Surrogate-model predictions

ML-estimated HSE gives the Cl_{N}-Mn_{i} complex in aluminium nitride a pairing energy ((Cl_{N}-Mn_{i})^0 formed from Cl_{N}^0 + Mn_{i}^0, isolated defects minus complex) of 0.75 eV.
ML-HSE gives the In_{Zr}-Sr_{Hf} complex in monoclinic ordered Hf0.5Zr0.5O2 in #7 (compositionally ordered alloy) a pairing energy (neutral defects, isolated defects minus complex) of 0.59 eV.
ML-estimated HSE gives the C_{O}-Fe_{i} complex in β-gallia in #12 a pairing energy ((C_{O}-Fe_{i})^1+ formed from C_{O}^0 + Fe_{i}^1+, isolated defects minus complex) of 0.5 eV.
surrogate HSE predicts that the Al_{Si}-Zn_{Si} complex in elemental silicon has a pairing energy (Fermi energy at mid-gap, isolated defects minus complex) of 0.63 eV.